Surrogate-model predictions

hexagonal HfB2(10-11) on a hcp Lu(10-10) substrate by ML-estimated r2SCAN+rVV10 → interfacial work of separation 3.41 J/m²
cubic CoGa(110) on an orthorhombic Si2N2O(110) substrate by ML-estimated r2SCAN+rVV10 (remark: this method failed a lab check: work of separation) → interfacial work of separation 1.52 J/m²
P63/mmc Ru(0001) on R-3m RbNdS2(10-14) by ML-estimated r2SCAN+rVV10 (remark: this method failed a lab check: work of separation) → interfacial work of separation 1.35 J/m²
cubic Cu3Au(111) on a bcc Nb(111) substrate by ML-estimated r2SCAN+rVV10 → interfacial work of separation 3.27 J/m²
cubic Fe(110) on a hexagonal Be(0001) substrate by ML-estimated r2SCAN+rVV10 → interfacial work of separation 4.83 J/m²
Im-3m W(110) on Pnma Ca2Ge(100) by ML-estimated r2SCAN+rVV10 (remark: this method failed a lab check: work of separation) → interfacial work of separation 1.25 J/m²
cubic BaMoO3(100) on a cubic NiAl(111) substrate by ML-estimated r2SCAN+rVV10 → interfacial work of separation 2.34 J/m²
CsCl-type SmRh(110) on an orthorhombic ScAlO3(110) substrate by ML-estimated r2SCAN+rVV10 (remark: this method failed a lab check: work of separation) → interfacial work of separation 1.99 J/m²
monoclinic As2Te3(001) on a tetragonal BaWO4(112) substrate by ML-estimated r2SCAN+rVV10 → interfacial work of separation 0.29 J/m²
cubic Ge(100) on a cubic BaSe(100) substrate by ML-estimated r2SCAN+rVV10 → interfacial work of separation 0.59 J/m²
hexagonal NiSb(0001) on a β′-NbRu(111) substrate by ML-estimated r2SCAN+rVV10 → interfacial work of separation 4.08 J/m²
P4/mmm FePt(101) on P6222 TaGe2(10-11) by ML-estimated r2SCAN+rVV10 → interfacial work of separation 3.22 J/m²